Estimated by a model fitted to DFT

formula	functional	remark	ideal work of separation [J m-2]
I-42m V3S(101)/Im-3m Na(110) stack	surrogate r²SCAN+rVV10	-	1.08
Si-terminated Ti3SiC2(0001)–Ta(110) interface	surrogate r²SCAN+rVV10	this method has passed no lab check, and failed one on pairs that react	4.98
HfC(110)–Pt(111) interface	surrogate r²SCAN+rVV10	this method has passed no lab check, and failed one on pairs that react	5.06
Pna2_1 BiInO3(110)/I4_1/a BaWO4(001) stack	surrogate r²SCAN+rVV10	-	0.52
I4/mmm Rb2HgO2(101)/I4/mmm La2O2Te(102) stack	surrogate r²SCAN+rVV10	-	0.8
Pnma TiSi(110) on Pnma Ca2Si(001)	surrogate r²SCAN+rVV10	this method failed a lab check: work of separation	1.94
Cmmm Nb5B6(010)/Pnma Pt3Ge2(100) stack	surrogate r²SCAN+rVV10	-	4.39
Im-3m Mo(100) on Pnma Ir3Si4(100)	surrogate r²SCAN+rVV10	-	5.05
Im-3m Fe(110)/P6_422 TaSi2(0001) stack	surrogate r²SCAN+rVV10	-	5.05
Pm-3m CsCl(110) on Cmcm NaAlF4(010)	surrogate r²SCAN+rVV10	-	0.33
Pnnm CuSe2(010)/P4/nmm LiOH(001) stack	surrogate r²SCAN+rVV10	this method failed a lab check: work of separation	0.19
P6_3/mmc V2AlC(0001)/Pm-3m Cu3Au(110) stack	surrogate r²SCAN+rVV10	-	3.8
I4/mcm CuAl2(110)/Fm-3m YP(100) stack	surrogate r²SCAN+rVV10	-	1.6
Pm-3m ZrIr3(111)/Pm-3m BaNbO3(100) stack	surrogate r²SCAN+rVV10	-	2.72
Pm-3m HfRu(100)/Fd-3m Gd2Ti2O7(100) stack	surrogate r²SCAN+rVV10	this method failed a lab check: work of separation	2.38
Si-terminated Mo5Si3(110)–NiAl(110) interface	surrogate r²SCAN+rVV10	this method has passed no lab check, and failed one on pairs that react	2.85
Cu(001) on ZrC(001) (rock salt structure)	surrogate r²SCAN+rVV10	this method has passed no lab check, and failed one on pairs that react	2.45
Pbca PdSe2(001)/I-4 ZnGa2Te4(100) stack	surrogate r²SCAN+rVV10	-	0.29
Fdd2 Y3Ge5(010)/Pbca HfO2(010) stack	surrogate r²SCAN+rVV10	this method failed a lab check: work of separation	1.91
I4/mmm TaNi2(112)/P-3m1 TiTe2(0001) stack	surrogate r²SCAN+rVV10	-	1.73
Im-3m W(111) on Fm-3m TaN(100)	surrogate r²SCAN+rVV10	-	4.07
P6/mmm NbB2(10-11)/P4/nmm CuMnAs(001) stack	surrogate r²SCAN+rVV10	-	3.06
I4_1/amd Sn(110)/Pm-3m Cu3Au(110) stack	surrogate r²SCAN+rVV10	-	2.09
Pm-3m TiIr3(100)/I-4 Zr3Te(110) stack	surrogate r²SCAN+rVV10	-	5.97